crystal  symmetry  theory  B/G
Ba2Ge6Bi  P-3m1, trigonal  ML-r2SCAN  2.03
GaAg2SrS4  I-42m, tetragonal  ML-r2SCAN  2.44
Ca2Ru4Ga3Si  P-4m2  ML-r2SCAN  3.46
Hf3Sr5O13  P63/m, hexagonal  ML-r2SCAN  2.22
Pd3Ga4ScMgY2  P3m1, trigonal  ML-r2SCAN  2.72
Sn2Ag2Sr2Ba  R-3m, rhombohedral  ML-r2SCAN  1.54
PtCs2H4  P42/mnm, tetragonal  ML-r2SCAN  2.80
Ag4Ca3I4  Immm, orthorhombic  ML-r2SCAN  2.86
Sr6PtAg2N  P21/c  ML-r2SCAN  2.13
SrCaPd6  Pmm2  ML-r2SCAN  2.88
CoNi2SbO6  P1, triclinic  ML-r2SCAN+U  2.28
C10Au9NO6Zn  P-1  ML-r2SCAN+rVV10  3.34
SrCr2N4O14  C2, monoclinic  ML-r2SCAN+U  2.12
TbIr2Mo2  Fddd  ML-r2SCAN  3.04
Rh7Mo2SnTi8Ce  Cm, monoclinic  ML-r2SCAN  2.59
CuAlTiLa4  Imma  ML-r2SCAN  2.35
Y5CaTe8  I-4, tetragonal  ML-r2SCAN+rVV10  1.99
Th2CeAs  R-3m  ML-r2SCAN+rVV10  1.90
AuMo4Mg5  P4/mmm, tetragonal  ML-r2SCAN  1.94
Zn6Ga5Te12Au3Se2  I-42m, tetragonal  ML-r2SCAN+rVV10  2.43
Fe7Tc5P4Rh4  Pmc21  ML-r2SCAN  2.59
Al6Sr3F34  P21/m, monoclinic  ML-r2SCAN  1.91
Hf4O5N2  P1  ML-r2SCAN  2.03
Zn2Hf  Imma, orthorhombic  ML-r2SCAN  1.61